According to ML-r²SCAN with hybrid band edges, the interface between a-Pr2Hf2S7 and 4H-SiC (remark: a learned potential made the glass; this method failed a lab check; 4f levels left out) has a ΔEc (Pr2Hf2S7 relative to 4H-SiC) of 0.04 eV.
According to ML-DFT-r2SCAN, Ca2 Rh3 Si5(321) (Ibam, No. 72) has a WF of 3.96 eV.
According to ML-r²SCAN+rVV10 with HSE06 band edges, a Fm-3m Ag(111)/Pnma LaFeO3(110) stack (remark: this method failed a lab check) has an n-type Schottky barrier of 1.31 eV.
At the ML model of a dielectric-dependent hybrid + SOC level, the Ca0.5Pb0.5HfO3–Ba0.5Sr0.5Zr0.5Sn0.5O3 heterointerface, (001) orientation, at the in-plane lattice constant of BaSnO3 (remark: this method failed a lab check) shows a ΔEc (Ba0.5Sr0.5Zr0.5Sn0.5O3 relative to Ca0.5Pb0.5HfO3) of 0.68 eV.
According to ML-DFT-HSE06, Mo1 O72 W5 Y36(01-1) (P-1, No. 2) (from the bulk band edges) has an ionization energy of 6.98 eV.
According to ML-r²SCAN+rVV10, a film of I41/amd TaBO4(110) on P63/mmc WSe2(0001) (remark: this method failed a lab check) has a work of separation (WoS) of 0.27 J m⁻².
At the ML-r²SCAN+rVV10 level, P-4m2 AlInP2(100) [zincblende (110)] on Pcca BiGaO3(001) (remark: this method failed a lab check) shows a work of separation (WoS) of 1.45 J m⁻².
According to ML-DFT-r2SCAN, Ag2 Mg1 S1 Si1 Te3 (Pc, No. 7) has an ε∞ (r2SCAN) of 7.17.
According to ML-DFT-r2SCAN, Y2Fe3Pd15 (R-3m) has a plasma frequency of 3.18 eV.
According to ML-PBE0, Bi1 F21 Zn3 Zr3 (Cmc21, No. 36) has an ε∞ of 2.19.
According to ML-r²SCAN with HSE06 band edges, Sc on O's site in SbO(NbO4) (P212121) (in the growth that favours it most) (remark: further charges may be stable) has an energy of defect formation with the Fermi level at the gap centre of 2.55 eV.
At the ML-r²SCAN+rVV10 level, amorphous 48HfO2–32TiO2–20TeO2 (mol%) (remark: a learned potential made the glass) shows an elastic modulus (E) of 107 GPa.